Learned estimates of DFT results for known or invented materials (not calculations):

compound  functional  predicted band gap of GaAs0.5625P0.4375 [eV]
Al0.125Ga0.875As/GaAs0.5625P0.4375 heterojunction on a (110) Ge substrate  ML-HSE06+SOC  1.61